Machine-learning estimates (not calculations):

ML-DFT (r2SCAN) run on Mg₃Sc₉Nb₃Al₈Zn (#123) finished: Drude plasma frequency = 2.31 eV
ML-r2SCAN+rVV10 run on L21 Co₂FeAl(111) on orthorhombic Cu₂GeTe₃(010) (remark: this method failed a lab check) finished: work of separation W_sep = 2.45 J/m^2